Estimated by a model fitted to DFT

hafnium zirconium oxide HfZrO4 in Pc, #7, Co–O defect pair (Co_i–O_i), an ordered alloy | ML-HSE | pairing energy for neutral pair from neutral constituents (> 0 is attractive): 3.41 eV
diamond-cubic Ge, P at a substitutional site paired with interstitial vanadium | ML-estimated HSE (remark: shallow levels aren't counted) | (+1/0) donor level above the valence band: 0.55 eV
cubic In2O3, Ca–Ga defect pair (Ca_In–Ga_In) | ML-predicted HSE | pairing energy for Ca_In′ + Ga_In^{×} -> (Ca_In-Ga_In)′ (> 0 is attractive): 0.07 eV
wurtzite GaN, B–B defect pair (B_Ga–B_Ga) | ML-estimated HSE | pairing energy for B_Ga^{×} + B_Ga^{•} -> (B_Ga-B_Ga)^{•} (> 0 is attractive): 0.51 eV
beta-Ga2O3 in C2/m, B on Ga's site next to I on O's site | estimated HSE | pairing energy for B_Ga^{×} + I_O^{•} -> (B_Ga-I_O)^{•} (> 0 is attractive): 1.07 eV
tetragonal TiSrO3 in I4/mcm, #140, Sc–Li defect pair (Sc_Ti–Li_i) | ML-predicted HSE | pairing energy for neutral pair from neutral constituents (> 0 is attractive): 2.99 eV
3C-SiC in F-43m, B on C's site next to interstitial N | ML-predicted HSE | pairing energy for B_C^{•} + N_i^{••} -> (B_C-N_i)^{•••} (> 0 is attractive): 3.22 eV
hexagonal La2O3 in P-3m1, Be on La's site next to interstitial O | ML-HSE | pairing energy for n-type limit, E_F = E_c (> 0 is attractive): -0.11 eV
monoclinic ZrO2 in P21/c, vacancy of O next to a vacancy of O | ML-estimated HSE | pairing energy for Fermi level at the host's own trapped hole's level (> 0 is attractive): -0.45 eV
zinc-blende GaAs in F-43m, #216, Cl–Ge defect pair (Cl_As–Ge_Ga) | ML-HSE | pairing energy for Cl_As^{×} + Ge_Ga^{•} -> (Cl_As-Ge_Ga)^{•} (> 0 is attractive): 0.56 eV
α-quartz SiO2 in P3221, vacancy of O next to interstitial K | estimated HSE (remark: shallow levels aren't counted) | (+1/0) donor level above the valence band: 6.05 eV
α-Al2O3 in R-3c, Li on Al's site next to S on O's site | ML-predicted HSE | pairing energy for neutral pair from neutral constituents (> 0 is attractive): 3.37 eV
InGaZnO4 in P2/m, Ag on Ga's site next to Zn on Ga's site, an ordered alloy | ML-estimated HSE (remark: shallow levels aren't counted) | (-2/-3) triple acceptor level below the conduction band: 0.97 eV
copper oxide Cu2O in Pn-3m, #224, Y–Ni defect pair (Y_Cu–Ni_i) | ML-predicted HSE (remark: shallow levels aren't counted) | (+1/0) donor level above the valence band: 1.45 eV
zinc-blende GaSb, P–P defect pair (P_Sb–P_Sb) | estimated HSE | pairing energy for neutral pair from neutral constituents (> 0 is attractive): -0.1 eV
ZrSiO4 in I4_1/amd, #141, Sc–Y defect pair (Sc_Zr–Y_Zr) | surrogate HSE | pairing energy for Sc_Zr^{×} + Y_Zr^{×} -> (Sc_Zr-Y_Zr)^{×} (> 0 is attractive): 0.42 eV
rutile SnO2 in P42/mnm, Al on Sn's site next to interstitial Cu | surrogate HSE (remark: shallow levels aren't counted) | (+2/+1) double donor level above the valence band: 0.62 eV
wurtzite ZnO, Zn–Zn defect pair (Zn_i–Zn_i) | ML-HSE | pairing energy for Zn_i^{••} + Zn_i^{••} -> (Zn_i-Zn_i)^{••••} (> 0 is attractive): -1.61 eV
yttrium fluoride YF3 in Pnma, #62, Ge_i diffusion, orthorhombic, net charge 0 | ML-predicted r²SCAN | migration barrier: 0.73 eV
h-BN, F–Na defect pair (F_N–Na_i) | ML-HSE | pairing energy for neutral pair from neutral constituents (> 0 is attractive): 2.27 eV
c-Si, P–Si defect pair (P_Si–Si_i) | surrogate HSE (remark: shallow levels aren't counted) | (+3/+1) transition level below the conduction band: 1.11 eV
WSe2 in P63/mmc, Br migration by the interstitial mechanism, bulk 2H, charge -1 | estimated r²SCAN | migration barrier: 1.09 eV
indium phosphide InP in F-43m, #216, Pt_i diffusion, zinc-blende, net charge 0 | surrogate r²SCAN | migration barrier: 0.74 eV
rutile GeO2 in P42/mnm, interstitial K next to interstitial N | ML-estimated HSE | pairing energy for K_i^{•} + N_i^{•} -> (K_i-N_i)^{••} (> 0 is attractive): 0.16 eV